Learned estimates of DFT results (not simulated directly)

ML-r2SCAN+rVV10 gives rhombohedral RbLaPo2 (space group R-3m) a net magnetic moment μ of 0.000 μB per atom.